Compound & Space group & System & Method & Remark & Result \\
\hline
In$_{0.5}$Al$_{0.375}$Ga$_{0.125}$As$_{0.125}$P$_{0.875}$/Hg$_{0.375}$Zn$_{0.3125}$Mg$_{0.3125}$S$_{0.875}$Te$_{0.125}$ grown on GaSb(001) & - & - & ML-HSE06 + SOC & this method failed a lab check & conduction band offset (Hg$_{0.375}$Zn$_{0.3125}$Mg$_{0.3125}$S$_{0.875}$Te$_{0.125}$ relative to In$_{0.5}$Al$_{0.375}$Ga$_{0.125}$As$_{0.125}$P$_{0.875}$) -0.51 eV \\
P$_{2}$SnZn & I$\bar{4}$2d, tetragonal & Zn-site Ni & ML-DFT-HSE06 & further charges may be stable & (−1/0) CTL above the VBM 0.97 eV \\
Hf4Zr3N & C2 & - & ML-DFT-HSE06 & - & estimated band gap 0.00 eV \\
Mg6InSn5 & Immm & neutral In vacancy, In-rich & ML-DFT-r2SCAN & - & energy of formation 0.29 eV \\
amorphous Zr56La25Y10Al9 oxide & - & - & ML-r²SCAN+rVV10 & a learned potential made the glass & Young modulus 117 GPa \\
LiNaO & P4/nmm, tetragonal & - & ML-DFT-r2SCAN & - & estimated band gap 4.22 eV \\
P63/mmc WS2(0001) on Fm-3m SnO(111) & - & - & ML-r²SCAN+rVV10 with HSE06 band edges & - & valence band offset (WS$_{2}$ relative to SnO) -0.68 eV \\
amorphous Ge44Po56 & - & - & ML-DFT-r2SCAN & a learned potential made the glass & static k value 31.2 \\
Ge$_{3}$PTe$_{6}$ & P2$_{1}$/m, monoclinic & (20$\bar{5}$) slab & ML-r²SCAN+rVV10 & - & surface energy per unit area 0.25 J/m² \\
Co12Al11P & C2/m & (001) surface & ML-DFT-PBEsol & - & WF 5.04 eV \\
Ba$_{3}$BiSb & P2$_{1}$/c, monoclinic & - & ML-r²SCAN and r²SCAN+rVV10 & - & ε$_{inf}$ 9.5 \\
BaCo$_{3}$N$_{2}$ & P4/nmm, tetragonal & - & ML-DFT-r2SCAN & - & room-temperature resistivity 46.2 μΩ-cm \\
amorphous Ge80Co20 oxynitride with 31% N & - & - & ML-r²SCAN+rVV10 & a learned potential made the glass & gravimetric density 4.50 g/cm^3 \\
face-centered cubic Au & - & Zr as a dilute alloying solute & ML-DFT-r2SCAN & - & solution energy E$_{sol}$ (elemental solute reference) -1.84 eV \\
As$_{2}$Cs$_{2}$P$_{8}$Si$_{5}$Zn$_{4}$ & C2, monoclinic & interstitial H atom & an ML model of the study of a defect (r²SCAN, against HSE06's band edges) & further charges may be stable & E$_{f}$(defect) at E$_{F}$ = (E$_{V}$ + E$_{C}$)/2 for the most favorable chemical potentials 1.25 eV \\
amorphous silicon aluminum lanthanum oxide (Si$_{0.69}$Al$_{0.28}$La$_{0.03}$O$_{1.845}$) & - & - & ML-DFT-r2SCAN & a learned potential made the glass & formation energy per atom (ΔE$_{f}$) -2.98 eV atom⁻¹ \\
H$_{3}$ILiN & Cmc2$_{1}$, orthorhombic & - & ML-r²SCAN+rVV10 & - & isotopically pure average lattice thermal conductivity at 300 K (r2SCAN, BTE) 1.87 W/mK \\
a-S-As-Ge (24 at.% As and 5 at.% Ge, balance S) & - & - & ML-r²SCAN+rVV10 & a learned potential made the glass & formation energy per atom (E$_{form}$) -0.05 eV atom⁻¹ \\
Cl$_{8}$MnTl$_{6}$ & I4$_{1}$/a, tetragonal & - & ML-r²SCAN+U & - & formation energy per atom -1.25 eV atom⁻¹ \\
CCr$_{2}$Zn & P6$_{3}$/mmc, hexagonal & - & ML-DFT-r2SCAN & - & modulus of rigidity 102 GPa \\
amorphous Hf87Zr6Si4Ta3 oxide & - & - & ML-r²SCAN with HSE06's shift & a learned potential made the glass; this method failed a lab check & estimated Tauc gap 5.31 eV \\
crystalline NbW on amorphous HfO2 with 7 O/nm² between them & - & - & ML-DFT-r2SCAN & a learned potential made the glass & unrelaxed W$_{ad}$ 3.00 J/m² \\
Al0.375In0.625N/Mg0.125Zn0.875O on ZnO(0001) & - & - & ML-HSE06 + SOC & this method failed a lab check & valence band offset (Al$_{0.375}$In$_{0.625}$N relative to Mg$_{0.125}$Zn$_{0.875}$O) 0.33 eV \\
Zr & Fm$\bar{3}$m, cubic & Ag as a dilute alloying solute & ML-DFT-r2SCAN & - & solution energy E$_{sol}$ (elemental solute reference) 0.15 eV \\